# Values estimated by a neural network (not simulated directly)

* rhombohedral La<sub>2</sub>CaRuO<sub>6</sub> in R-3, No. 148: ML-r2SCAN (remark: without LO-TO splitting) highest optical phonon frequency at Γ 678 1/cm
* trigonal MgGa<sub>2</sub>Te<sub>2</sub>Se<sub>2</sub> in P-3m1, No. 164: ML-r2SCAN+rVV10 (remark: without LO-TO splitting) highest optical phonon frequency at Γ 312 1/cm
* triclinic Sr<sub>2</sub>CaTi<sub>2</sub>VSbO<sub>10</sub> in P-1, No. 2: ML-r2SCAN+U (remark: without LO-TO splitting) highest optical phonon frequency at Γ 776 1/cm
* RbK2GdCr2O8 in C2, no. 5: ML-r2SCAN+rVV10 (remark: without LO-TO splitting) highest optical phonon frequency at Γ 905 1/cm
* cubic AgAl<sub>3</sub>P in Pm-3m, No. 221: ML-r2SCAN (remark: without LO-TO splitting) highest optical phonon frequency at Γ 380 1/cm
* NaMoSiO5 in C2/c: ML-r2SCAN+U (remark: without LO-TO splitting) highest optical phonon frequency at Γ 1008 1/cm
* orthorhombic Li<sub>3</sub>CoN<sub>2</sub> in Ibam, No. 72: ML-r2SCAN (remark: without LO-TO splitting) highest optical phonon frequency at Γ 702 1/cm
* triclinic As<sub>2</sub>Se<sub>2</sub>S in P-1, No. 2: ML-r2SCAN+rVV10 (remark: without LO-TO splitting) highest optical phonon frequency at Γ 361 1/cm
* orthorhombic La<sub>5</sub>Zr<sub>2</sub>Au<sub>3</sub>O<sub>13</sub> in Ccce, No. 68: ML-r2SCAN (remark: without LO-TO splitting) highest optical phonon frequency at Γ 701 1/cm
* monoclinic ZnHfNb<sub>2</sub>O<sub>8</sub> in P2, No. 3: ML-HSE06 (remark: without LO-TO splitting) highest optical phonon frequency at Γ 860 1/cm
* cubic RbMg<sub>4</sub>Mn<sub>6</sub>O<sub>15</sub> in Im-3m, No. 229: ML-r2SCAN+U (remark: without LO-TO splitting) highest optical phonon frequency at Γ 655 1/cm
* monoclinic BaRh<sub>4</sub>O<sub>7</sub> in C2/c, No. 15: ML-r2SCAN (remark: without LO-TO splitting) highest optical phonon frequency at Γ 649 1/cm
* trigonal AgTaS<sub>3</sub> in P3<sub>1</sub>, No. 144: ML-r2SCAN (remark: without LO-TO splitting) highest optical phonon frequency at Γ 415 1/cm
* rhombohedral La<sub>2</sub>MgMnO<sub>6</sub> in R-3, No. 148: ML-r2SCAN (remark: without LO-TO splitting) highest optical phonon frequency at Γ 711 1/cm
* CrAs2 in Pnnm: ML-r2SCAN (remark: without LO-TO splitting) highest optical phonon frequency at Γ 304 1/cm
* Fe2CuP7O21 in P-1: ML-r2SCAN (remark: without LO-TO splitting) highest optical phonon frequency at Γ 1321 1/cm
* triclinic KRbFeSi<sub>4</sub>O<sub>10</sub> in P-1, No. 2: ML-r2SCAN+U (remark: without LO-TO splitting) highest optical phonon frequency at Γ 1142 1/cm
* Ba5Re3O15Br in P63cm: ML-r2SCAN (remark: without LO-TO splitting) highest optical phonon frequency at Γ 935 1/cm
* trigonal GaSiS<sub>3</sub> in P-31m, No. 162: ML-r2SCAN+rVV10 (remark: without LO-TO splitting) highest optical phonon frequency at Γ 592 1/cm
* triclinic K<sub>2</sub>TlS<sub>9</sub> in P1, No. 1: ML-r2SCAN+rVV10 (remark: without LO-TO splitting) highest optical phonon frequency at Γ 520 1/cm
* ScBS2 in P63/mmc: ML-r2SCAN (remark: without LO-TO splitting) highest optical phonon frequency at Γ 863 1/cm
* triclinic C<sub>15</sub>H<sub>13</sub>N<sub>3</sub>O<sub>2</sub>S in P-1, No. 2: ML-r2SCAN+U (remark: without LO-TO splitting) highest optical phonon frequency at Γ 3159 1/cm
* monoclinic AgScSePo in Cc, No. 9: ML-r2SCAN (remark: without LO-TO splitting) highest optical phonon frequency at Γ 234 1/cm
* AgScSe2 in P3m1: ML-r2SCAN (remark: without LO-TO splitting) highest optical phonon frequency at Γ 269 1/cm
* orthorhombic BaVOF<sub>5</sub> in Pbcm, No. 57: ML-r2SCAN (remark: without LO-TO splitting) highest optical phonon frequency at Γ 1097 1/cm
* monoclinic CuMg<sub>2</sub>BS<sub>4</sub> in Cc, No. 9: ML-r2SCAN (remark: without LO-TO splitting) highest optical phonon frequency at Γ 654 1/cm
* tetragonal BaSr<sub>3</sub>Zr<sub>4</sub>O<sub>12</sub> in I4mm, No. 107: ML-r2SCANh (remark: without LO-TO splitting) highest optical phonon frequency at Γ 804 1/cm
* orthorhombic Zr<sub>2</sub>Ti<sub>4</sub>Ni<sub>3</sub>O<sub>15</sub> in P2<sub>1</sub>2<sub>1</sub>2<sub>1</sub>, No. 19: ML-r2SCAN+U (remark: without LO-TO splitting) highest optical phonon frequency at Γ 799 1/cm
* orthorhombic Zn<sub>17</sub>TeSe<sub>3</sub>S<sub>13</sub> in Cmc2<sub>1</sub>, No. 36: ML-r2SCAN (remark: without LO-TO splitting) highest optical phonon frequency at Γ 332 1/cm
* hexagonal Hf<sub>6</sub>Ni<sub>2</sub>S in P6<sub>3</sub>/mmc, No. 194: ML-r2SCAN (remark: without LO-TO splitting) highest optical phonon frequency at Γ 300 1/cm
* monoclinic AgMnGaS<sub>3</sub> in Cm, No. 8: ML-r2SCAN (remark: without LO-TO splitting) highest optical phonon frequency at Γ 364 1/cm
* monoclinic KHCS<sub>3</sub> in P2<sub>1</sub>/c, No. 14: ML-r2SCAN+rVV10 (remark: without LO-TO splitting) highest optical phonon frequency at Γ 2038 1/cm